compound  symmetry  case  functional  surface energy per unit area [J/m2]
cubic V5Zr10Si16(331) surface  F-43m  -  ML-r2SCAN  1.89
orthorhombic Cd5CO5(210) surface  Pmn21  -  ML-r2SCAN  0.49
cubic IrLaNi6B(100) surface  F-43m  -  ML-r2SCAN  1.91
K2Tl2GeSe4  Ibam  (130) surface  ML-r2SCAN  0.17